Machine-learning estimates, not calculations

| crystal | theory | remark | W_sep [J/m²] |
|---|---|---|---|
| I-42d ZnSnP2(110) on F-43m ThNiSn(110) | ML-estimated r²SCAN+rVV10 | - | 1.86 |
| I-43d Sc4C3(110) on P2/c InTaO4(110) | ML-estimated r²SCAN+rVV10 | - | 3.92 |
| I4_1md NbAs(001) on C2/m Sc2Si2O7(010) | ML-estimated r²SCAN+rVV10 | this method failed a lab check: work of separation | 1.8 |
| C54-structured TiSi2(111)/RuAl(110) interface | ML-estimated r²SCAN+rVV10 | this method has passed no lab check, and failed one on pairs that react | 3.63 |
| Al(001) on Ta-ended Ta2AlC(0001) (211 MAX structure) | ML-estimated r²SCAN+rVV10 | this method has passed no lab check, and failed one on pairs that react | 4.31 |
| P-6m2 WC(11-20) on P6_3/mmc Ti2GaN(0001) | ML-estimated r²SCAN+rVV10 | - | 5.16 |
| Pm-3m ZrRh3(100) on Fd-3m LaRu2(100) | ML-estimated r²SCAN+rVV10 | - | 4.24 |
| BaWO4(101)/Be(0001) interface | ML-estimated r²SCAN+rVV10 | this method failed a lab check: a work of adhesion's change between two substrates | 0.44 |
| P42/n Zr3Si(100) on P213 PdGa(100) | ML-estimated r²SCAN+rVV10 | - | 3.05 |
| P-6m2 TaN(10-10) on Cmcm TlI(010) | ML-estimated r²SCAN+rVV10 | this method failed a lab check: work of separation | 0.42 |
| Aem2 Bi2TeO5(100) on I4/mmm BaO2(001) | ML-estimated r²SCAN+rVV10 | - | 0.55 |
| P-3m1 Sc2C(0001) on I4_1/amd BaCu2O2(001) | ML-estimated r²SCAN+rVV10 | this method failed a lab check: work of separation | 2.51 |
| WSi2(110)/Ca(001) interface | ML-estimated r²SCAN+rVV10 | this method has passed no lab check, and failed one on pairs that react | 2.13 |
| P6/mmm LaCu2(0001) on Pnma Pt3Ge2(001) | ML-estimated r²SCAN+rVV10 | - | 2.43 |
| P6/mmm LaGa2(0001) on Ibam SiS2(100) | ML-estimated r²SCAN+rVV10 | this method failed a lab check: work of separation | 1.64 |
| Fd-3m LaNi2(111) on Fm-3m NiSi2(111) | ML-estimated r²SCAN+rVV10 | - | 2.57 |